# Output of a DFT surrogate for known or invented materials (not first-principles results)

Formula; Space group; Theory; Static dielectric constant κ
Ca6MoN6; C2/c, no. 15; ML-r2SCAN; 16
Ba2NiTeO6; I4/mmm, no. 139; ML-r2SCAN+U, with HSE06's ε∞; 16
Ba3Mn4Ni3O12Se; P-43n; ML-r2SCAN+U and HSE06; 12
ZnAl4S7; Pmn21, no. 31; ML-r2SCAN and r2SCAN+rVV10; 7
MgCr3SiB2P2O14; P-1, no. 2; ML-r2SCAN+U and HSE06; 7
YAgO2; R-3m, no. 166; ML-B3LYP; 10
LiVO(BiO4); Pnma, no. 62; ML-r2SCAN+U and HSE06; 16
BaSr2AlO4F; I4/mcm, no. 140; ML-r2SCAN; 14
MnSn2F6; P-1, no. 2; ML-r2SCAN+U+rVV10 and HSE06; 13
Cs3OCl; Pm-3m, no. 221; ML-r2SCAN; 13
sodium molybdate (Na2MoO4); R3m, no. 160; ML-r2SCAN+U and HSE06; 6.0
Sr4GeP4; P42/nmc, no. 137; ML-r2SCAN; 16